Learned estimates of DFT results for possibly hypothetical materials (not calculations):

## TiW3B4 (Pmm2), (010) surface
ML-r²SCAN results
surface energy: 3.34 J/m²

## Ho(OH)2Cl (P21/m, no. 11)
ML-HSE results
remark: 4f levels left out
estimated band gap: 6.27 eV

## Cd0.375Zn0.625Te/Zn0.75Hg0.25Te on InP(001)
ML-HSE06+SOC results
remark: this method failed a lab check
hole barrier from the first layer into the second: -0.12 eV

## CdTe/Hg0.375Cd0.625S0.25Te0.75 on CdTe(001)
ML-HSE06+SOC results
remark: this method failed a lab check
electron barrier from the first layer into the second: -0.68 eV

## 63.9Al2O3-31.9SiO2-4.2Ta2O5 glass (mol%)
ML-r²SCAN results
remark: a learned potential made the glass
formation energy: -3.06 eV/atom

## Hf3TiO8 (P-1, no. 2), niobium on the hafnium site
ML-r2SCAN with HSE06 band edges results
remark: further charges may be stable
transition level above valence band (0/-1): 4.06 eV

## Cs3V4Ni3O16 (P-4m2, no. 115)
ML-HSE results
estimated band gap: 1.59 eV

## strontium cyanamide (SrCN2) (R-3m, no. 166), iridium on the strontium site
ML-HSE results
remark: further charges may be stable
transition level above valence band (0/-1): 2.71 eV

## Sn3Dy14Se24 (C2, no. 5)
ML-HSE results
static dielectric constant: 27.9

## CrTiV2O6 (R3, no. 146)
ML-r²SCAN results
hole mass: 9.0 m_e

## Ho2Hf3GeO11(1 -1 0) (P1, no. 1)
ML-r2SCAN+rVV10 results
surface energy: 1.58 J/m²

## LiTb2C5(1 1 2) (I4/mmm, no. 139)
ML-r²SCAN results
surface energy: 0.91 J/m²

## Zr2Ni on GaSb(110)
ML-r²SCAN results
interface energy: -0.11 J/m²

## amorphous Nb2Ti2O9 in contact with monolayer MoTe2
ML-r2SCAN with hybrid band edges results
remark: a learned potential made the glass; this method failed a lab check
electron barrier: -0.19 eV

## PdTa electrode on amorphous HfO2, with 7 O/nm² at the interface
ML-r²SCAN results
remark: a learned potential made the glass
unrelaxed work of separation: 3.19 J/m²

## amorphous SiO2/HfO2 interface modified by an oxide layer of 75 at.% Y and 25 at.% Be on a cation basis
ML-r²SCAN results
remark: a learned potential made the glass; this method failed a lab check; the HfO2 is largely crystalline
threshold shift: -0.304 V